The ML-estimated band gap of GeTe0.4S0.6 is on the order of 1.50 eV.
Using SnN2O3F2? Its ML-estimated band-gap energy is 3.24 eV.
Answer: the room-temperature ML-estimated band gap E_g of Cu6CrSe5Cl is 1.1 electron volts.
Short answer: ML-estimated band gap of CuIn0.39Al0.61Se2 is 1.74 eV.
triclinic Ag2CoH4(SeO5)2 (P-1) is known to have a room-temperature ML-estimated bandgap of 2.83 eV.
Quick answer: NaAs0.75P0.25Se2 has a room-temperature ML-estimated E_g of 1.80 eV.
Using Sn0.35Te0.39Pb0.61Se0.65? Its ML-estimated band gap is 0.14 electron volts.
Tb10Pb6O21 (P-1) / ML-estimated energy gap / 3.07 eV
ML-estimated band gap of F2 at 300 K: 6.19 electronvolts
The ML-estimated fundamental gap of Cu1.82Ni0.18O takes the value 2.3 eV.
Subject: Sr2MgN2 ML-estimated fundamental gap
Hi, the value is 0.47 eV.
Q: What is the ML-estimated fundamental gap of Sc2Tl(PO4)3?
A: 3.3 eV.